Neural-network predictions for possibly hypothetical materials

- P63/mmc WS2(0001) on R-3 ScCl3(0001): ML-r²SCAN+rVV10 (remark: this method failed a lab check) interfacial work of separation 0.20 J/m²
- HfNbWSn (P4mm): ML-r2SCAN meta-GGA bulk elastic modulus 158 GPa
- Al2O3 with a crystalline Tc3Mo overlayer: ML-r2SCAN meta-GGA (remark: a learned potential made the glass) unrelaxed work of separation 2.08 J/m²
- SrBi6V4O20 (P-1), Cl(O) defect: ML-HSE06 hybrid DFT (remark: further charges may be stable) transition level ε(1+/0) measured from the VBM 2.61 eV
- Mg2CuPd3Te3 (Imm2): ML-r2SCAN meta-GGA modulus of rigidity (G) 24.7 GPa
- Na2Se (sodium selenide) (Fm-3m), H(i) defect: ML-HSE06 hybrid DFT (remark: further charges may be stable) transition level ε(1+/0) measured from the VBM 1.79 eV
- film of cubic ZnTe(110) on InSe(0001) [P6_3/mmc]: ML-r²SCAN+rVV10 with HSE06 band edges VBM of the film relative to the substrate 0.30 eV
- a-Fe60B27Y13: ML-r2SCAN meta-GGA (remark: a learned potential made the glass; the modulus is about 15% above a fully relaxed glass's) Young's modulus 134 GPa